Estimates, from a fitted model

# ML-estimated workfunction [eV]; ML-estimated volume modulus [gigapascals]; ML-estimated isotropic shear modulus [gigapascals]; ML-estimated ΔH_f [eV/atom]
Ga1.33Fe0.67O2 | 4.3 159 64 -1.85
Rh2 Zr1 | 4.2 205 80 -0.68
S4 Sb1 Sm1 | 4.9 47.0 21 -1.09
Ge2 S5 Sc2 | 5.0 49.7 29 -1.34
TlBi0.7Sb0.3Te2 | 4.8 35.8 20 -0.25
Pr0.2Nd0.8 | 3.1 32.0 16 -0.06
Cu7 Ge39 | 4.6 74 37 0.04
Cs1 Ge3 Hg1 N3 S3 | 5.1 40.7 23 -0.35